Formula & Theory & Remark & Average cation coordination \\
\hline
non-crystalline silicon titanium oxynitride (Ti/(Si+Ti) = 0.23, N/(N+O) = 0.54) & ML-r²SCAN+rVV10 & a learned potential made the glass & 4.22 \\
non-crystalline silicon lanthanum boron oxynitride (La/(Si+La+B) = 0.32, B/(Si+La+B) = 0.2, N/(N+O) = 0.5) & ML-r²SCAN+rVV10 & a learned potential made the glass & 4.73 \\
amorphous Ta55Fe28W17 oxide & ML-r²SCAN+rVV10 & a learned potential made the glass & 5.36 \\
non-crystalline Si$_{0.41}$La$_{0.36}$Ti$_{0.23}$O$_{1.82}$ & ML-r²SCAN+rVV10 & a learned potential made the glass & 5.55 \\
amorphous Si60Zn32Ni8 oxide & ML-r²SCAN+rVV10 & a learned potential made the glass & 4.04 \\
amorphous Mn44Ti25La20Lu11 oxide & ML-r²SCAN+rVV10 & a learned potential made the glass & 5.58 \\
non-crystalline Zn$_{0.88}$Mg$_{0.06}$Al$_{0.06}$O$_{1.03}$ & ML-r²SCAN+rVV10 & a learned potential made the glass & 4.08 \\
non-crystalline Ge$_{0.34}$Y$_{0.27}$Al$_{0.21}$Ti$_{0.18}$O$_{1.76}$ & ML-r²SCAN+rVV10 & a learned potential made the glass & 5.25 \\
non-crystalline Ta$_{0.55}$Hf$_{0.27}$Nb$_{0.18}$O$_{2.37}$ & ML-r²SCAN+rVV10 & a learned potential made the glass & 5.84 \\
non-crystalline Nb$_{0.81}$La$_{0.19}$O$_{2.31}$ & ML-r²SCAN+rVV10 & a learned potential made the glass & 5.98 \\
non-crystalline Zn$_{0.55}$Sn$_{0.27}$Ge$_{0.18}$O$_{1.45}$ & ML-r²SCAN+rVV10 & a learned potential made the glass & 4.78 \\
non-crystalline Ga$_{0.45}$In$_{0.3}$Sn$_{0.14}$Zn$_{0.11}$O$_{1.51}$ & ML-r²SCAN+rVV10 & a learned potential made the glass & 5.07 \\
non-crystalline silicon magnesium oxynitride (Mg/(Si+Mg) = 0.11, N/(N+O) = 0.25) & ML-r²SCAN+rVV10 & a learned potential made the glass & 4.05 \\
non-crystalline Ga$_{0.44}$Zn$_{0.36}$Sr$_{0.2}$O$_{1.22}$ & ML-r²SCAN+rVV10 & a learned potential made the glass & 4.67 \\
non-crystalline Sn$_{0.41}$In$_{0.35}$Ga$_{0.24}$O$_x$ & ML-r²SCAN+rVV10 & a learned potential made the glass & 5.54 \\
amorphous Si51Al22Y16Hf11 oxide & ML-r²SCAN+rVV10 & a learned potential made the glass & 4.70 \\
amorphous Ga79Ba21 oxide & ML-r²SCAN+rVV10 & a learned potential made the glass & 4.97 \\
non-crystalline silicon aluminum zirconium calcium oxynitride (Al/(Si+Al+Zr+Ca) = 0.12, Zr/(Si+Al+Zr+Ca) = 0.11, Ca/(Si+Al+Zr+Ca) = 0.07, N/(N+O) = 0.19) & ML-r²SCAN+rVV10 & a learned potential made the glass & 4.35 \\
non-crystalline hafnium yttrium zirconium oxynitride (Y/(Hf+Y+Zr) = 0.19, Zr/(Hf+Y+Zr) = 0.14, N/(N+O) = 0.26) & ML-r²SCAN+rVV10 & a learned potential made the glass & 6.12 \\
non-crystalline hafnium scandium lead oxynitride (Sc/(Hf+Sc+Pb) = 0.23, Pb/(Hf+Sc+Pb) = 0.21, N/(N+O) = 0.22) & ML-r²SCAN+rVV10 & a learned potential made the glass & 5.71 \\
non-crystalline Al$_{0.63}$B$_{0.28}$Ti$_{0.09}$O$_{1.55}$ & ML-r²SCAN+rVV10 & a learned potential made the glass & 4.31 \\
amorphous Sn63Ti37 oxide & ML-r²SCAN+rVV10 & a learned potential made the glass & 5.80 \\
non-crystalline Sn$_{0.74}$In$_{0.18}$W$_{0.08}$O$_{1.99}$ & ML-r²SCAN+rVV10 & a learned potential made the glass & 5.82 \\
non-crystalline Ga$_{0.52}$Sn$_{0.35}$In$_{0.13}$O$_x$ & ML-r²SCAN+rVV10 & a learned potential made the glass & 5.25 \\